Machine-learning estimates, not calculations

Formula; Symmetry; System; Theory; Remark; Result
monoclinic HfO2; P21/c; extra, interstitial Cu atom beside Al replacing a Hf atom; ML-predicted HSE06; shallow levels aren't counted; E_C − ε(+1/0) 2.82 eV
InGaZnO4; P2/m; nearest-neighbor pair of niobium substituting for indium and hafnium replacing an indium atom, an ordered alloy; ML-HSE06; -; binding energy for Hf_In(+1) + Nb_In(+2) → Hf_In–Nb_In(+3) -0.32 eV